# A fitted model's guesses for possibly hypothetical materials (not first-principles results)

Ru₆Tc₂Ti₃Zr (Pmmn) was studied in ML-r2SCAN, quasi-harmonic to first order, where its average linear CTE at 300 K (r2SCAN) equals 7 ppm/°C.

Within ML-DFT (r2SCAN), Ag₃In₅SrNa₃ (P2₁) is found to have an αV/3 at 300 K of 24 ppm/°C.

Within ML-r2SCAN, quasi-harmonic to first order, K4WO5 (P-1) is found to have an average linear CTE at 300 K (r2SCAN) of 24 ppm/°C.

Within ML-r2SCAN, quasi-harmonic to first order, Y₂ZnO₄ (Fd3̄m) is found to have an average linear CTE at 300 K (r2SCAN) of 8 ppm/°C.

Within ML-r2SCAN+rVV10, quasi-harmonic to first order, Al₁₅BN₁₆ (P3m1) is found to have an average linear CTE at 300 K (r2SCAN) of 3 ppm/°C.

Within ML-r2SCAN, quasi-harmonic to first order, VSc₂Te₄ (P6₃/mmc) is found to have an average linear CTE at 300 K (r2SCAN) of 12 ppm/°C.

Within ML-r2SCAN, quasi-harmonic to first order, LaTi7Bi2MoPd2 (P-3m1) is found to have an average linear CTE at 300 K (r2SCAN) of 10 ppm/°C.

AuSr₂Cl₇ (P1̄) was studied in ML-r2SCAN+rVV10, quasi-harmonic to first order, where its average linear CTE at 300 K (r2SCAN) equals 25 ppm/°C.

Within ML-r2SCAN, quasi-harmonic to first order, ThSi₂₆Tc₂Os₂₂Rh₂ (R3) is found to have an average linear CTE at 300 K (r2SCAN) of 5 ppm/°C.

AlFe₇ (R3̄m) was studied in ML-r2SCAN, quasi-harmonic to first order, where its average linear CTE at 300 K (r2SCAN) equals 11 ppm/°C.

Within ML-r2SCAN, quasi-harmonic to first order, MgLaB₃O₇ (P1̄) is found to have an average linear CTE at 300 K (r2SCAN) of 7 ppm/°C.

Within ML-r2SCAN, quasi-harmonic to first order, O₅PbAs (P4/mmm) is found to have an average linear CTE at 300 K (r2SCAN) of 14 ppm/°C.

Within ML-r2SCAN, quasi-harmonic to first order, Na₂EuMoO₈P (Ibca) is found to have an average linear CTE at 300 K (r2SCAN) of 12 ppm/°C.

AgSb₂ (Pa3̄) was studied in ML-DFT (r2SCAN), where its αV/3 at 300 K equals 14 ppm/°C.

Ba5In5Sn (P-6m2) was studied in ML-DFT (r2SCAN), where its αV/3 at 300 K equals 18 ppm/°C.

Within ML-DFT (r2SCAN), Zr5BiSn2 (I4/mcm) is found to have an αV/3 at 300 K of 9 ppm/°C.